# Learned estimates of DFT results for possibly hypothetical materials (not calculations)

ZrNi on N-terminated diamond (110)
functional: ML-r²SCAN with HSE06 band edges
remark: this method failed a lab check
n-type SBH: 2.69 eV

V3B2 on β-Ga2O3 (001)
functional: ML-r²SCAN with HSE06 band edges
remark: this method failed a lab check
n-type SBH: 0.07 eV

WGe2 on β-Ga2O3 (-201)
functional: ML-r²SCAN with HSE06 band edges
remark: this method failed a lab check
n-type SBH: 0.53 eV

Sc3FeC4 on 3C-SiC (110)
functional: ML-r²SCAN with HSE06 band edges
remark: this method failed a lab check
n-type SBH: 0.49 eV

VCoSi on diamond (110)
functional: ML-r²SCAN with HSE06 band edges
remark: this method failed a lab check
n-type SBH: 4.22 eV

Nb3Pt on Ge (111)
functional: ML-r²SCAN with HSE06 band edges
remark: this method failed a lab check
n-type SBH: 0.52 eV

Ti2N on Ga2AsP (001)
functional: ML-r²SCAN with HSE06 band edges
remark: this method failed a lab check
n-type SBH: 1.01 eV

Re on diamond (110)
functional: ML-r²SCAN with HSE06 band edges
remark: this method failed a lab check
n-type SBH: 4.42 eV